Machine-learning estimates, not calculations

{"compound": "zinc-blende InP", "space_group": "F-43m", "system": "F on P's site next to F on P's site", "method": "estimated hybrid DFT (HSE06)", "binding energy (positive if they attract) (Fermi level at the conduction band's bottom) [eV]": 0.98}
{"compound": "Si (silicon)", "system": "substitutional palladium impurity adjacent to nitrogen in an interstitial position (Pd(Si)–N(i))", "method": "surrogate hybrid DFT (HSE06)", "remark": "shallow levels aren't counted", "transition level above valence band (+1/0) [eV]": 0.38}